Estimated by a model fitted to DFT

Calculations on MgF2 (110) deposited on AlInAs2 (100) [zincblende (110)] with surrogate r2SCAN+rVV10 yield a work of separation of 0.4 J m⁻².
With surrogate r2SCAN+rVV10, we obtain for IrF3 (10-14) deposited on GaF3 (10-14) a work of separation of 2.8 J m⁻².
With surrogate r2SCAN+rVV10, we obtain for SrBi2Ta2O9 (100) deposited on InGaP2 (001) [zincblende (100)] a work of separation of 1.4 J m⁻².
With surrogate r2SCAN+rVV10, we obtain for NbAs (101) deposited on PrOI (001) (remark: this method failed a lab check: work of separation) a work of separation of 0.3 J m⁻².
Calculations on WP2 (010) deposited on TiSi2 (010) [Cmcm] with surrogate r2SCAN+rVV10 yield a work of separation of 2.3 J m⁻².
Calculations on the interface between Na (110) and BaO-terminated BaZrO3 (001) with surrogate r2SCAN+rVV10 (remark: this method failed a lab check: a work of adhesion's change between two substrates) yield a work of separation of 0.4 J m⁻².
With surrogate r2SCAN+rVV10, we obtain for K (100) deposited on LaS (100) a work of separation of 0.3 J m⁻².
Calculations on P6/mmm YB2(10-11) on Pm-3m PdCu3(100) with surrogate r2SCAN+rVV10 yield a work of separation of 3.1 J m⁻².
Calculations on Ti2AlC (0001) deposited on Pd4S (001) with surrogate r2SCAN+rVV10 yield a work of separation of 5.2 J m⁻².
Calculations on Cmcm CaAg(001) on I41md NbP(101) with surrogate r2SCAN+rVV10 yield a work of separation of 2.3 J m⁻².
With surrogate r2SCAN+rVV10, we obtain for MgPd (111) deposited on ZrTe2 (0001) a work of separation of 1.2 J m⁻².
Calculations on Nb2AlC (0001) deposited on Ta2C (01-11) with surrogate r2SCAN+rVV10 yield a work of separation of 5.1 J m⁻².